{"compound": "Fd-3m Mg2GeO4(110) on P-3m1 ZrSe2(0001)", "method": "ML-r²SCAN+rVV10 with HSE06 band edges", "valence offset (film less substrate) [eV]": -2.97}
{"compound": "cubic SrN2O6(100) on orthorhombic Na2S5(001)", "method": "ML-r²SCAN+rVV10 with HSE06 band edges", "valence offset (film less substrate) [eV]": -3.61}
{"compound": "monoclinic Bi2In4S9(100) on cubic MgRh2O4(111)", "method": "ML-r²SCAN+rVV10 with HSE06 band edges", "valence offset (film less substrate) [eV]": -0.63}
{"compound": "hexagonal GaN(10-10) on orthorhombic CaSO4(001)", "method": "ML-r²SCAN+rVV10 with HSE06 band edges", "valence offset (film less substrate) [eV]": 2.24}
{"compound": "tetragonal PbF4(001) on orthorhombic MgTe2O5(001)", "method": "ML-r²SCAN+rVV10 with HSE06 band edges", "valence offset (film less substrate) [eV]": -3.48}
{"compound": "tetragonal Cu2WS4(001) on orthorhombic Sb2Se3(100)", "method": "ML-r²SCAN+rVV10 with HSE06 band edges", "valence offset (film less substrate) [eV]": -0.89}
{"compound": "P-3m1 Ag2BaS2(0001) on F-43m GaP(100)", "method": "ML-r²SCAN+rVV10 with HSE06 band edges", "valence offset (film less substrate) [eV]": -0.98}
{"compound": "cubic Ar(110) on TiO2(112) [I41/amd]", "method": "ML-r²SCAN+rVV10 with HSE06 band edges", "valence offset (film less substrate) [eV]": -2.36}
{"compound": "bixbyite Ho2O3(100) on polar orthorhombic ZrO2(100), fit 2", "method": "ML-r²SCAN+rVV10 with HSE06 band edges", "remark": "4f levels left out", "valence offset (film less substrate) [eV]": 0.87}
{"compound": "Cmcm Ta3N5(110) on P63/mmc InGaO3(10-10)", "method": "ML-r²SCAN+rVV10 with HSE06 band edges", "valence offset (film less substrate) [eV]": 1.55}
{"compound": "trigonal La2O3(0001) on monoclinic TaON(100)", "method": "ML-r²SCAN+rVV10 with HSE06 band edges", "valence offset (film less substrate) [eV]": -0.49}
{"compound": "Fm-3m SrCl2(110) on I41/amd HfSiO4(100)", "method": "ML-r²SCAN+rVV10 with HSE06 band edges", "valence offset (film less substrate) [eV]": 0.78}
{"compound": "tetragonal BaCu2O2(100) on rhombohedral YOF(01-12), fit 2", "method": "ML-r²SCAN+rVV10 with HSE06 band edges", "valence offset (film less substrate) [eV]": 2.88}
{"compound": "Fd-3m MgAl2O4(100) on Cmc21 SrBi2Ta2O9(100)", "method": "ML-r²SCAN+rVV10 with HSE06 band edges", "valence offset (film less substrate) [eV]": -0.61}
{"compound": "R-3m Bi2Se3(0001) on I4/mmm Sr4P2O(110)", "method": "ML-r²SCAN+rVV10 with HSE06 band edges", "valence offset (film less substrate) [eV]": -0.93}
{"compound": "rhombohedral RbSmSe2(0001) on rhombohedral Ga2O3(0001), fit 2", "method": "ML-r²SCAN+rVV10 with HSE06 band edges", "remark": "4f levels left out", "valence offset (film less substrate) [eV]": 3.14}